ML-r²SCAN+rVV10 predicts that P-6m2 LiPd(10-11) on P42/mnm MnF2(101) (remark: this method failed a lab check) has a work of separation W_sep of 1.16 J/m². ML-r²SCAN+rVV10 with HSE06 band edges predicts that monolayer HfSe2 on Pd(111) (remark: this method failed a lab check) has a Schottky barrier Φ_n of 0.40 eV. ML-r²SCAN gives the (10-17) surface of Re2TaYbB3C2 (R-3m) a work function of 4.04 eV. ML-r²SCAN+U and HSE06 predicts that PbFeSbO6 (P42nm) has a static dielectric constant κ of 15.4. ML-r²SCAN predicts that the a-SiO2–largely disordered AlHf interface (remark: a learned potential made the glass) has an unrelaxed W_ad of 2.38 J/m². ML-r²SCAN predicts that Ac2SeSBr2 (P-3m1) has an effective mass of electrons of 0.77 m_0. ML-r²SCAN predicts that ZnMnSeS (R3m) (300 K) has an isotopically pure lattice thermal conductivity of 14.4 W/m·K. ML-r²SCAN predicts that a-Ta21.9Y8.5Si5O38.8N25.8 (remark: a learned potential made the glass) has a formation energy E_f of -2.29 eV/atom. ML-r²SCAN predicts that K3YHg2O6 (I4/m) has an effective mass of electrons of 2.11 m_0. ML-r²SCAN with HSE06 band edges gives the Ge vacancy in HgAg2GeS4 (I-4) (remark: further charges may be stable) an acceptor ionization energy (−/0) of 1.20 eV. ML-r²SCAN gives CrZn8ZrMg (P-6) an elastic shear modulus of 42.3 GPa. ML-r²SCAN+rVV10 predicts that SnPaRb2Te4 (P21/m) has an effective mass of a hole (m*_h) of 5.2 m_0. ML-r²SCAN predicts that a-Mg22.2Si20.5O45.9N11.5 (remark: a learned potential made the glass) has a formation energy E_f of -2.52 eV/atom. ML-r²SCAN+rVV10, without spin-orbit coupling, averaged at 300 K, over all directions gives Ag2SiTe2S (Cmc21) a ⟨m_h*⟩ of 0.78 m_0. ML-r²SCAN+rVV10 predicts that a-Ge$_{0.89}$B$_{0.11}$O$_x$ (remark: a learned potential made the glass) has a Young's modulus of 41.6 GPa. ML-r²SCAN predicts that the a-ZrO2–crystalline W3Au interface (remark: a learned potential made the glass) has an unrelaxed W_ad of 2.86 J/m².